Estimates, from a fitted model

# ML-estimated highest optical mode frequency [cm⁻¹]; ML-estimated θ_D [kelvin]; ML-estimated bulk modulus [GPa]; ML-estimated enthalpy of formation [eV atom⁻¹]
Mn0.5Hg0.5O (manganese mercury oxide) | 627 240 90 -1.32
Sm-Gd-Bi-Pt compound Sm0.05Gd0.95BiPt | 153 210 104 -1.08
ZrCoBi2O6 (zirconium cobalt bismuth oxide) | 695 320 102 -1.98
LaMg0.396Ni0.054Co0.05Ti0.5O3 | 741 490 153 -3.49
KLi2FeN2 | 758 450 61 -0.47
Tl0.39Sb1.61Se3 | 224 170 31.6 -0.26
Hg(TmTe2)2 | 173 150 42.3 -1.14
Hg3O2I2 | 540 110 33.6 -0.48